Surrogate-model predictions

According to estimated HSE06, the As_O-C_Ga complex in β-Ga2O3 has a binding energy (positive if they attract) (between neutral defects) of 3.77 eV.